compound, theory, density (d) [g/cm³]
non-crystalline As₃₇Se₁₂Te₅₁, an ML model of a learned potential, 5.2